# Properties predicted by machine learning for materials that may not exist (not first-principles results)

ZnCe3Ge2Sb5 (space group P-1) by ML-r²SCAN → Debye temperature from the mean lattice vibrational frequency 216 K
AlAsSe3S (space group P1) by ML-r2SCAN+rVV10 → Debye temperature from the mean lattice vibrational frequency 373 K
calcium gallium oxide (CaGa4O7) (space group Pmn21) by ML-r²SCAN → Debye temperature from the mean lattice vibrational frequency 708 K
intermetallic BaNi2 (space group Fd-3m) by ML-r²SCAN → Debye temperature from the mean lattice vibrational frequency 231 K
InRh2Ir2 (space group I4/mmm) by ML-r²SCAN → Debye temperature from the mean lattice vibrational frequency 277 K
sodium gadolinium chloride (Na2GdCl4) (space group P21/c) by ML-r2SCAN+U → Debye temperature from the mean lattice vibrational frequency 266 K
Ag2AsAuSe2 (space group Pmmn) by ML-r²SCAN → Debye temperature from the mean lattice vibrational frequency 216 K
Ba5Ca5As2S8 (space group Immm) by ML-r2SCAN+rVV10 → Debye temperature from the mean lattice vibrational frequency 300 K